Estimated by a model fitted to DFT

* 3C-SiC [F-43m], single Ge atom replacing Si and a single I atom replacing Si side by side: estimated HSE06 binding energy (positive if they attract) (between neutral defects) -0.08 eV
* C [Fd-3m], nearest-neighbor pair of Mo substituting for C and As at a C site: ML-predicted HSE06 charge-conserving binding energy for As_C(+1) + Mo_C(+1) → As_C–Mo_C(+2) -1.64 eV